Task: estimate the ML-r2SCAN+rVV10 on a learned potential's paths result for migration of the selenium interstitial in Li7Ta16AgSe32 (P-4m2, #115) (path: the easiest).
Answer: migration barrier 0.53 eV

Q: What does ML-r2SCAN+rVV10 on a learned potential's paths give for sulfur vacancy hopping in Sn2S3 (Pnma, #62) (ion charge: -2, path: the easiest)?
A: The migration barrier is 0.76 eV.